Calculated results with some random noise added

At the approximate HSE06 level, the Lu_Hf-Sr_Hf complex in monoclinic HfO2 (P21/c) shows a complex binding energy for total charge -3 of -0.25 eV.